Values estimated by a neural network for known or invented materials (not first-principles results):

Calculations on AsCs₃GdIn₅O₁₈Si₄ in C2/c, #15 with ML-r²SCAN (remark: without LO-TO splitting) yield a highest Γ-point phonon frequency of 1043 cm^-1.